Formula  Theory  Remark  Work of separation with slabs frozen at the interface geometry [J/m^2]
crystalline ReW on amorphous HfO2 with 7 O/nm² between them  ML-DFT-r2SCAN  a learned potential made the glass  2.58
crystalline HfTi electrode on amorphous HfO$_2$  ML-DFT-r2SCAN  a learned potential made the glass  4.27
Al3Rh on amorphous HfO2  ML-DFT-r2SCAN  a learned potential made the glass  2.03
Re$_3$Cd electrode on amorphous ZrO$_2$, interfacial oxygen 7 nm⁻²  ML-DFT-r2SCAN  a learned potential made the glass  2.32
crystalline TiMo electrode on amorphous Al$_2$O$_3$, interfacial oxygen 7 nm⁻²  ML-DFT-r2SCAN  a learned potential made the glass  2.35
RhHf electrode on amorphous ZrO$_2$  ML-DFT-r2SCAN  a learned potential made the glass  3.60
W$_3$Al electrode on amorphous HfO$_2$  ML-DFT-r2SCAN  a learned potential made the glass  2.55
NbFe on amorphous Al2O3  ML-DFT-r2SCAN  a learned potential made the glass  2.62
crystalline W$_3$SnC$_4$ electrode on amorphous ZrO$_2$, interfacial oxygen 4.5 nm⁻²  ML-DFT-r2SCAN  a learned potential made the glass  2.94
Au3Nb on amorphous Al2O3  ML-DFT-r2SCAN  a learned potential made the glass  0.67
Sr$_3$Ru electrode on amorphous ZrO$_2$, interfacial oxygen 7 nm⁻²  ML-DFT-r2SCAN  a learned potential made the glass  3.01
CrLa electrode on amorphous Al$_2$O$_3$  ML-DFT-r2SCAN  a learned potential made the glass  2.82
crystalline Nb3ZrN4 on amorphous ZrO2  ML-DFT-r2SCAN  a learned potential made the glass  2.32
crystalline MoTa electrode on amorphous Al$_2$O$_3$, interfacial oxygen 2 nm⁻²  ML-DFT-r2SCAN  a learned potential made the glass  2.28
Sr$_3$Pd electrode on amorphous Al$_2$O$_3$, interfacial oxygen 2 nm⁻²  ML-DFT-r2SCAN  a learned potential made the glass  2.36
GaW on amorphous HfO2  ML-DFT-r2SCAN  a learned potential made the glass  0.92
Au3Os on amorphous HfO2  ML-DFT-r2SCAN  a learned potential made the glass  0.70
SbTi electrode on amorphous ZrO$_2$  ML-DFT-r2SCAN  a learned potential made the glass  1.60
IrZr electrode on amorphous Al$_2$O$_3$  ML-DFT-r2SCAN  a learned potential made the glass  2.96
ZrSn electrode on amorphous ZrO$_2$  ML-DFT-r2SCAN  a learned potential made the glass  1.96
Al$_3$Re electrode on amorphous HfSiO$_4$  ML-DFT-r2SCAN  a learned potential made the glass  1.31
crystalline InN electrode on amorphous Al$_2$O$_3$, interfacial oxygen 2 nm⁻²  ML-DFT-r2SCAN  a learned potential made the glass  2.40
crystalline Ru$_3$Zr electrode on amorphous HfO$_2$  ML-DFT-r2SCAN  a learned potential made the glass  3.27
Tc3Y on amorphous ZrO2  ML-DFT-r2SCAN  a learned potential made the glass  3.63